These calculated values have been blurred a little, so none is exact

Q: What does approximate DFT-HSE06 give for a substitutional B impurity at the Si site adjacent to a substitutional Mg impurity at the Si site (B<sub>Si</sub>–Mg<sub>Si</sub>) in alpha-quartz SiO<sub>2</sub> in P3<sub>2</sub>21 (remark: the host may rearrange around Mg_Si(0))?
A: The binding energy for (B<sub>Si</sub>–Mg<sub>Si</sub>)<sup>-</sup> from B<sub>Si</sub><sup>-</sup> + Mg<sub>Si</sub><sup>0</sup> (energy cost of separating the pair) is 1.66 eV.